# Neural-network predictions

A (100) slab of Ba4AuSi22 (Ama2) was studied in ML-r²SCAN, where its surface energy equals 0.95 J/m².

Within ML-HSE, GdSeO4 (I4_1/amd) is found to have a predicted band gap of 2.30 eV.